Estimated by a model fitted to DFT

alpha-quartz SiO2 (space group P3_221), Li substituting for Si complexed with S substituting for O; ML-estimated HSE06; pairing energy (Li_Si[+] + S_O[2+] ⇌ (Li_Si-S_O)[3+], > 0 is attractive) 7.92 eV